Estimates for ideal, clean interfaces

estimated r2SCAN+rVV10 run on Pt (110) on a ZrSi2 (010) substrate finished: work of separation (WoS) = 5.1 J m⁻²
estimated r2SCAN+rVV10 run on PdCu3 (110) on a CuRhO2 (11-20) substrate (remark: this method failed a lab check: work of separation) finished: work of separation (WoS) = 2.2 J m⁻²
estimated r2SCAN+rVV10 run on V(110) on Ta-ended Ta2B(001) (CuAl2 structure) (remark: this method has passed no lab check, and failed one on pairs that react) finished: interfacial cleavage energy = 5 J m⁻²
estimated r2SCAN+rVV10 run on AcH2 (111) on a LaMg3 (100) substrate finished: work of separation (WoS) = 1.2 J m⁻²
estimated r2SCAN+rVV10 run on YCo5 (0001) on an AuSn (0001) substrate finished: work of separation (WoS) = 3.1 J m⁻²
estimated r2SCAN+rVV10 run on La(111) on CaWO4(001) (scheelite structure) (remark: this method failed a lab check: a work of adhesion's change between two substrates) finished: interfacial cleavage energy = 1.2 J m⁻²
estimated r2SCAN+rVV10 run on Pnnm NiSb2(010) on Fm-3m TiN(100) finished: work of separation (WoS) = 0.9 J m⁻²
estimated r2SCAN+rVV10 run on ScAl3 (110) on a Zr (0001) substrate finished: work of separation (WoS) = 3.3 J m⁻²
estimated r2SCAN+rVV10 run on Cmcm Pd3Te2(021) on P63/mmc Ru(10-10) finished: work of separation (WoS) = 3.3 J m⁻²
estimated r2SCAN+rVV10 run on ZrGe2 (010) on a GaAs (100) substrate (remark: this method failed a lab check: work of separation) finished: work of separation (WoS) = 1.7 J m⁻²
estimated r2SCAN+rVV10 run on Rh(111) on MoO2(−101) (tugarinovite structure) (remark: this method has passed no lab check, and failed one on pairs that react) finished: interfacial cleavage energy = 1.9 J m⁻²
estimated r2SCAN+rVV10 run on Ta2O5 (100) on a TiO2 (101) (I4_1/amd) substrate finished: work of separation (WoS) = 0.9 J m⁻²
estimated r2SCAN+rVV10 run on SmRh (100) on a Ca2Sn (100) substrate (remark: this method failed a lab check: work of separation) finished: work of separation (WoS) = 2.2 J m⁻²
estimated r2SCAN+rVV10 run on Fm-3m Ni(111) on R-3m KErTe2(10-11) (remark: this method failed a lab check: work of separation) finished: work of separation (WoS) = 1.1 J m⁻²
estimated r2SCAN+rVV10 run on BiOCl (001) on a BeTe (100) substrate finished: work of separation (WoS) = 0.7 J m⁻²
estimated r2SCAN+rVV10 run on IrO2 (101) on an InPO4 (010) substrate (remark: this method failed a lab check: work of separation) finished: work of separation (WoS) = 0.9 J m⁻²
estimated r2SCAN+rVV10 run on CuAu3 (111) on a BaTiF6 (01-12) substrate (remark: this method failed a lab check: work of separation) finished: work of separation (WoS) = 0.4 J m⁻²
estimated r2SCAN+rVV10 run on Cs (100) on a cubic ZrO2 (111) substrate (remark: this method failed a lab check: work of separation) finished: work of separation (WoS) = 0.6 J m⁻²
estimated r2SCAN+rVV10 run on P6/mmm YCo5(0001) on P63/mmc Ru(0001) finished: work of separation (WoS) = 4.4 J m⁻²
estimated r2SCAN+rVV10 run on Nb3Si2 (100) on a Na (110) substrate finished: work of separation (WoS) = 1.2 J m⁻²
estimated r2SCAN+rVV10 run on La2BiO2 (101) on a SmRh (100) substrate finished: work of separation (WoS) = 2.3 J m⁻²
estimated r2SCAN+rVV10 run on P21/m ZrTe3(001) on Cmcm Nb2B3(010) finished: work of separation (WoS) = 2.1 J m⁻²
estimated r2SCAN+rVV10 run on AuSn (10-11) on a MoSi2 (001) substrate finished: work of separation (WoS) = 2 J m⁻²
estimated r2SCAN+rVV10 run on P-31m Ta2N(0001) on P63/mmc Ti3AlC2(0001) finished: work of separation (WoS) = 6.1 J m⁻²